# Neural-network predictions for real and hypothetical materials

We ran ML-r2SCAN meta-GGA on ScNbRh2Bi2 (space group Pmn21) and found that its density ρ is 9.9 g/cc.
We ran ML-r2SCAN meta-GGA on trigonal Ta₂Al₃Re₇B₈ (space group P-3m1) and found that its density ρ is 13.7 g/cc.
When tetragonal FeSc₂MgZn₂Ga₄Al₁₄ (space group P4mm) is calculated with ML-r2SCAN meta-GGA, the density ρ is 4.01 g/cc.
When orthorhombic SrNi₂Pd (space group Pmma) is calculated with ML-r2SCAN meta-GGA, the density ρ is 7.30 g/cc.
We ran ML-r2SCAN meta-GGA on cubic VAs₇ (space group Fm-3m) and found that its density ρ is 6.00 g/cc.
When orthorhombic La₂SiO₄Te (space group Pbcm) is calculated with ML-r2SCAN meta-GGA, the density ρ is 6.14 g/cc.
We ran ML-r2SCAN+rVV10 on monoclinic Li₃InBi₂ (space group P2₁/c) and found that its density ρ is 6.40 g/cc.
When hexagonal RbTaSe₃ (space group P6₃/mmc) is calculated with ML-r2SCAN+rVV10, the density ρ is 6.08 g/cc.
We ran ML-r2SCAN+rVV10 on orthorhombic Cu₂ZnNiO₄ (space group Pbcn) and found that its density ρ is 6.58 g/cc.
We ran ML-r2SCAN meta-GGA on monoclinic C₁₄H₉IN₄O₂ (space group P2₁) and found that its density ρ is 1.95 g/cc.
We ran ML-r2SCAN meta-GGA on orthorhombic Co₁₅ZnB₁₆ (space group Pmm2) and found that its density ρ is 7.51 g/cc.
When cubic YbNi₄Sn (space group F-43m) is calculated with ML-r2SCAN meta-GGA, the density ρ is 10.4 g/cc.
When monoclinic Tl₅Ti₈O₂₀ (space group P2₁/c) is calculated with ML-r2SCAN meta-GGA, the density ρ is 6.12 g/cc.
We ran ML-r2SCAN meta-GGA on tetragonal La₂HfIr₉ (space group P4/mmm) and found that its density ρ is 17.8 g/cc.
When monoclinic Li₄Eu₂V₃Sb₃O₁₆ (space group Cm) is calculated with ML-r2SCAN+U, the density ρ is 5.48 g/cc.
We ran ML-r2SCAN meta-GGA on orthorhombic Cu₄AuSi (space group Imma) and found that its density ρ is 10.3 g/cc.
We ran ML-vdW-DF3-opt2 on cubic Sr₄O₃ (space group Pm-3m) and found that its density ρ is 4.69 g/cc.
When monoclinic NiPd₈Ag₂ (space group C2/m) is calculated with ML-r2SCAN meta-GGA, the density ρ is 11.4 g/cc.
When triclinic ZrTaSi₂NbSe (space group P1) is calculated with ML-r2SCAN meta-GGA, the density ρ is 7.93 g/cc.
When monoclinic Ti₂Nb₃Zn₂ (space group C2/m) is calculated with ML-r2SCAN meta-GGA, the density ρ is 7.24 g/cc.
When monoclinic LaWO₄ (space group P2₁/c) is calculated with ML-r2SCAN meta-GGA, the density ρ is 7.99 g/cc.
We ran ML-r2SCAN meta-GGA on IAu(CN)4 (space group P2/c) and found that its density ρ is 3.50 g/cc.
When monoclinic Cs₂TiTe₂Se (space group C2/m) is calculated with ML-r2SCAN+rVV10, the density ρ is 4.17 g/cc.
When BaBe6La2 (space group P4/mmm) is calculated with ML-vdW-DF-cx, the density ρ is 4.31 g/cc.